Estimates from a network trained on simulations for real and hypothetical materials (not simulated directly):

With ML-r²SCAN+rVV10, we obtain for a-Ga0.62Y0.38O1.5 (remark: a learned potential made the glass) a mass density (ρ) of 5.2 g/cm³. With ML-r²SCAN+rVV10, we obtain for a-Si0.58Y0.42O1.79 (remark: a learned potential made the glass) a mass density (ρ) of 3.7 g/cm³. With ML-r²SCAN+rVV10, we obtain for amorphous Ti47Sn30Zn23 oxide (remark: a learned potential made the glass) a mass density (ρ) of 5.2 g/cm³. Calculations on a-SiAlHfOxNy (Si:Al:Hf = 52:28:20, O:N = 57:43) with ML-r²SCAN+rVV10 (remark: a learned potential made the glass) yield a mass density (ρ) of 4.5 g/cm³. With ML-r²SCAN+rVV10, we obtain for a-AlSiScOxNy (Al:Si:Sc = 56:31:13, O:N = 50:50) (remark: a learned potential made the glass) a mass density (ρ) of 3.1 g/cm³. Calculations on W0.83Zr0.07B0.1 amorphous alloy with ML-r2SCAN meta-GGA (remark: a learned potential made the glass) yield a mass density (ρ) of 16.5 g/cm³. Calculations on a-Zr0.54Nb0.46O2.23 with ML-r²SCAN+rVV10 (remark: a learned potential made the glass) yield a mass density (ρ) of 5.1 g/cm³. With ML-r²SCAN+rVV10, we obtain for a-SiYSrOxNy (Si:Y:Sr = 63:19:18, O:N = 66:34) (remark: a learned potential made the glass) a mass density (ρ) of 3.6 g/cm³. With ML-r²SCAN+rVV10, we obtain for a-YSiMgOxNy (Y:Si:Mg = 50:29:21, O:N = 71:29) (remark: a learned potential made the glass) a mass density (ρ) of 4.2 g/cm³. Calculations on amorphous Hf46Zr44Ba10 oxide with ML-r²SCAN+rVV10 (remark: a learned potential made the glass) yield a mass density (ρ) of 7.2 g/cm³. With ML-r²SCAN+rVV10, we obtain for a-In0.62Ge0.2Zr0.18O1.69 (remark: a learned potential made the glass) a mass density (ρ) of 6.1 g/cm³. With ML-r²SCAN+rVV10, we obtain for a-Mo0.14Ge0.57Se0.29 (remark: a learned potential made the glass) a mass density (ρ) of 5.4 g/cm³. Calculations on amorphous Al45Sc43La12 oxynitride with 46% N with ML-r²SCAN+rVV10 (remark: a learned potential made the glass) yield a mass density (ρ) of 3.9 g/cm³. With ML-r²SCAN+rVV10, we obtain for a-AlOxNy (O:N = 68:32) (remark: a learned potential made the glass) a mass density (ρ) of 3.1 g/cm³. With ML-r2SCAN meta-GGA, we obtain for amorphous Fe54B42C4 (remark: a learned potential made the glass) a mass density (ρ) of 6.7 g/cm³. Calculations on Fe0.39Y0.38B0.23 amorphous alloy with ML-r2SCAN meta-GGA (remark: a learned potential made the glass) yield a mass density (ρ) of 5.3 g/cm³. Calculations on amorphous Zr57Ta43 oxide with ML-r²SCAN+rVV10 (remark: a learned potential made the glass) yield a mass density (ρ) of 6.7 g/cm³. Calculations on a-SnYOxNy (Sn:Y = 60:40, O:N = 77:23) with ML-r²SCAN+rVV10 (remark: a learned potential made the glass) yield a mass density (ρ) of 6.0 g/cm³. With ML-r2SCAN meta-GGA, we obtain for Fe0.47Ni0.17Si0.22B0.14 amorphous alloy (remark: a learned potential made the glass) a mass density (ρ) of 6.8 g/cm³. Calculations on a-Nb0.48Si0.43Y0.09O2.195 with ML-r²SCAN+rVV10 (remark: a learned potential made the glass) yield a mass density (ρ) of 3.5 g/cm³. With ML-r²SCAN+rVV10, we obtain for amorphous Zn87Ga10Sn3 oxide (remark: a learned potential made the glass) a mass density (ρ) of 5.5 g/cm³. Calculations on amorphous B59Si35Li6 oxide with ML-r²SCAN+rVV10 (remark: a learned potential made the glass) yield a mass density (ρ) of 2.0 g/cm³. Calculations on Fe0.67Zr0.23Co0.1 amorphous alloy with ML-r2SCAN meta-GGA (remark: a learned potential made the glass) yield a mass density (ρ) of 7.5 g/cm³. With ML-r²SCAN+rVV10, we obtain for amorphous Zr74Ta14Ti12 oxide (remark: a learned potential made the glass) a mass density (ρ) of 5.8 g/cm³.